compound & space group & case & functional & result \\
\hline
monoclinic Ag3CuHfIn4Se6Te3 & No. 14 & temperature: 300 & ML-r2SCAN+rVV10 & mean κ_lat at 300 K with no phonon–isotope scattering (r2SCAN phonon BTE) 0.46 W/(m·K) \\
tetragonal mercury magnesium lead selenide (HgMg2PbSe4) & No. 121 & (101) slab, from the bulk band edges & ML-r2SCAN & VBM depth below vacuum 5.57 eV \\